Output of a DFT surrogate for materials that may not exist (not simulated directly)

When the (100) surface of Y5Bi5Se5S6O4 (P-1) is calculated with ML-r²SCAN, the VBM depth below vacuum is 5.32 eV.
When Si(111) with a V3Ge overlayer is calculated with ML-r2SCAN with HSE06 band edges (remark: this method failed a lab check), the electron injection barrier is 0.40 eV.
When CdSe(0001) with an Ir2Si overlayer is calculated with ML-r2SCAN with HSE06 band edges (remark: this method failed a lab check), the electron injection barrier is -0.02 eV.
We ran ML-r²SCAN on Hf2FeCo2Pd8 (P3m1) and found that its plasma frequency ωp is 3.26 eV.
When In0.125Ga0.875As0.8125P0.1875/In0.1875Al0.8125As0.75Sb0.25 on GaAs(001) is calculated with ML-HSE06 + spin-orbit coupling (remark: this method failed a lab check), the valence band discontinuity ΔEv (positive if higher in In0.125Ga0.875As0.8125P0.1875) is -0.13 eV.
We ran an ML model of the study of a defect (r2SCAN, against HSE06's band edges) on Cu_Al in aluminum(III) oxide (Al2O3) (R-3c) (remark: further charges may be stable) and found that its defect formation energy (DFE) with EF at the center of the band gap, under defect-favoring growth conditions is 0.52 eV.
We ran ML-r2SCAN+D4 on a PbS2Cl2(212) slab (P-1) and found that its surface energy is 0.19 J/m².
When AlGaBaSe4 (P4/nbm) is calculated with ML-r2SCAN+rVV10 (remark: without LO-TO splitting), the highest phonon wavenumber at q = 0 (without LO–TO splitting) is 396 1/cm.
We ran ML-HSE06 on U2InLiO4Cl8 (C2/m) and found that its predicted band gap is 3.44 eV.
When Sr7Cs2 (P-3m1) is calculated with ML-r²SCAN, the plasma frequency ωp is 1.76 eV.
When AlSb(001) with a TaPd3 overlayer is calculated with ML-r²SCAN, the γ_int is 0.05 J/m².
We ran ML-HSE06 on VP2O7 (P21/c) and found that its predicted band gap is 3.08 eV.
When the (101) surface of Zr8TeW3O28 (Pmc21) is calculated with ML-r²SCAN, the DFT-r2SCAN adsorption energy of atomic hydrogen is -0.82 eV.
We ran ML-r²SCAN on Sn3V on amorphous HfO2 (remark: a learned potential made the glass) and found that its unrelaxed interfacial separation energy per unit area is 0.62 J/m².
When Li2Fr2P2Se6 (C2/m) is calculated with ML-r2SCAN+rVV10, the ε(0) is 7.5.
We ran an ML model of a learned potential on amorphous Mg15.6Si12.5Ti7.8La3.1O60.9 and found that its specific mass is 3.40 g cm⁻³.